Estimated by a model fitted to DFT

Task: estimate the ML-predicted r2SCAN meta-GGA result for the zinc–vacancy pair moving on the aluminum sublattice in corundum Al$_2$O$_3$ (space group R$\bar{3}$c) (3- charge state).
Answer: migration barrier 2.42 eV

Q: What does ML-estimated r2SCAN meta-GGA give for interstitial chromium diffusion in cuprite Cu$_2$O (space group Pn$\bar{3}$m) (3+ charge state)?
A: The migration barrier is 0.88 eV.